# Surrogate-model predictions for materials that may not exist (not simulated directly)

ML-r2SCAN+rVV10 run on Bi3 La1 Na2 Nb2 Te10 (No. 14) finished: ΔHf = -0.7 eV per atom
ML-r2SCAN+rVV10 run on a-Al19.4Hf17.2O63.4 (remark: a learned potential made the glass) finished: density (d) = 6.7 g/cm³
ML-r2SCAN+rVV10 with HSE06 band edges run on HfSiS(001) on top of As2Se3(010) (remark: this method failed a lab check) finished: n-SBH = 0.9 eV
ML-r2SCAN with HSE06 band edges run on film of V2H on N-terminated diamond(110) (remark: this method failed a lab check) finished: n-SBH = 2.6 eV
ML-hybrid DFT (HSE06) run on TiGeO4 (I41/amd), neutral O vacancy, O-rich finished: formation enthalpy = 3.1 eV
ML-r2SCAN+rVV10 run on Bi2GeTe4(0001) with an OsP2(101) overlayer (remark: this method failed a lab check) finished: interface separation energy = 0.9 J m⁻²
ML-r2SCAN+U and HSE06 run on Al1 Fe1 O7 Zn4 (No. 10) finished: high-frequency relative permittivity = 3.9
ML-hybrid DFT (HSE06) run on (11-21)-oriented Hg2 S1 Se1 surface (No. 156), from the bulk band edges finished: ionization potential (IP) = 5.7 eV